Output of a DFT surrogate for possibly hypothetical materials (not simulated directly):

| Crystal | Symmetry | Case | Functional | Remark | Result |
|---|---|---|---|---|---|
| monolayer HfSe2 on Cu(111) | - | - | ML-r2SCAN+rVV10 | - | ideal work of separation (unrelaxed) 0.9 J/m² |
| interface of Ga0.75Al0.25N with Al0.75In0.25N on a (0001) GaN substrate | - | - | ML-HSE06 + spin-orbit coupling | this method failed a lab check | conduction band offset ΔEc (positive if lower in Al0.25Ga0.75N) -0.2 eV |
| triclinic C12H8AgN3O5 | P-1 | - | ML-r2SCAN+rVV10 | - | conduction-band effective mass 6 m₀ |
| Pb15RuTe24 | P1 | (1-11) surface | ML-r2SCAN+rVV10 | - | E_surf 0.3 J/m² |
| amorphous tin gallium zirconium oxide (Ga/(Sn+Ga+Zr) = 0.23, Zr/(Sn+Ga+Zr) = 0.18) | - | - | ML-r2SCAN+rVV10 | a learned potential made the glass | modulus of elasticity in tension 131 GPa |
| a-Al0.9Y0.1O0.91N0.39–GaN interface | - | - | ML-r2SCAN with hybrid band edges | a learned potential made the glass; this method failed a lab check | conduction band offset (Al0.9Y0.1O0.91N0.39 relative to GaN) 1.8 eV |
| crystalline Pd3Ir/a-HfSiO4, with 4.5 interfacial O atoms per nm² | - | - | ML-DFT (r2SCAN) | a learned potential made the glass; this method failed a lab check | metal gate effective work function 6.1 eV |
| orthorhombic KCuO2 (100) surface | Amm2 | - | ML-r2SCAN+U | - | VBM depth below vacuum 3.3 eV |
| rhombohedral GeS | R-3 | Sc_Ge, in the growth limit that most favours this defect | ML-r2SCAN+rVV10 with HSE06 band edges | further charges may be stable | formation energy with the Fermi level at midgap 1.8 eV |
| hexagonal TcTe2 | P63/mmc | Vac_Te | ML-r2SCAN+rVV10 with HSE06 band edges | further charges may be stable | acceptor level (0/−) above Ev 0.6 eV |
| SnSe2 monolayer in contact with Nb(110) | - | - | ML-r2SCAN+rVV10 with HSE06 band edges | this method failed a lab check | n-type Schottky barrier 0.6 eV |
| monoclinic C12H22CaO14 | C2 | - | ML-DFT (r2SCAN) | - | effective mass of holes 8 m₀ |
| tetragonal ScTiCuIrBr3O3 | I4/mmm | - | ML-DFT (r2SCAN) | without LO-TO splitting | highest-frequency Γ mode without LO–TO splitting 759 cm⁻¹ |
| rhombohedral NaBe6Al4SbO15 | R3m | - | ML-DFT (r2SCAN) | - | static dielectric constant 9 |
| interface of SrSnO3 with NaSbO3 on a (001) KTa0.5Sb0.5O3 substrate | - | - | an ML model of a dielectric-dependent hybrid + spin-orbit coupling | this method failed a lab check | valence band offset ΔEv (positive if lower in NaSbO3) 0.0 eV |
| orthorhombic C5H9O4PS | Pna21 | neutral Vac_O, O-rich conditions | ML-DFT (r2SCAN) | - | ΔEf 3.1 eV |
| orthorhombic Ca2Pd4Ge3 | Cmce | - | ML-DFT (r2SCAN) | - | estimated bandgap 0.0 eV |
| hexagonal Zr9Si4O3 | P63/mmc | neutral Vac_Si, Si-rich conditions | ML-DFT (r2SCAN) | - | ΔEf 3.4 eV |
| monoclinic La2Rh3CrSn4 | C2/m | - | ML-DFT (r2SCAN) | - | modulus of elasticity in shear 33 GPa |
| ScCu on In2AsP(110) | - | - | ML-DFT (r2SCAN) | - | interfacial energy -1.4 J/m² |
| monoclinic BiRh3O6 | C2/m | - | ML-DFT (r2SCAN) | - | incompressibility 135 GPa |
| orthorhombic CuInGa4S8 | Amm2 | - | ML-DFT (r2SCAN) | - | static dielectric constant 10 |
| cubic Rb2PtCl6 | Fm-3m | H_i | ML-r2SCAN+rVV10 with HSE06 band edges | further charges may be stable | donor level (+/0) above Ev 1.7 eV |
| tetragonal Pt2InZn5 | I4/mmm | - | ML-DFT (r2SCAN) | - | E_f -0.3 eV atom⁻¹ |
| monoclinic MgIn4GaFe7Co | Cm | - | ML-DFT-PBEsol | - | incompressibility 121 GPa |
| Hf3Si2/InGaP2(001) Schottky junction | - | - | ML-DFT (r2SCAN) | - | interfacial energy 0.1 J/m² |
| tetragonal AgCrS2 | P42/mmc | - | ML-DFT (r2SCAN) | without LO-TO splitting | highest-frequency Γ mode without LO–TO splitting 387 cm⁻¹ |
| β-Al1.5In0.25Ga0.25O3/β-Al1.25In0.5Ga0.25O3 on β-Al1.25In0.25Ga0.5O3(010) | - | - | an ML model of a dielectric-dependent hybrid + spin-orbit coupling | this method failed a lab check | conduction band offset ΔEc (positive if lower in β-Al1.5In0.25Ga0.25O3) -0.6 eV |
| tetragonal KWO(AsO4)Cl | P4/nmm | - | ML-r2SCAN+U | - | estimated bandgap 2.5 eV |
| V6AlBi | Pm-3 | - | ML-DFT (r2SCAN) | - | incompressibility 128 GPa |
| rhombohedral K2Ge(OH)6 | R-3 | - | ML-DFT (r2SCAN) | - | conduction-band effective mass 0.5 m₀ |
| triclinic C11H15N3O5 | P-1 | - | ML-GW (G0W0 from r2SCAN) | - | estimated bandgap 5.3 eV |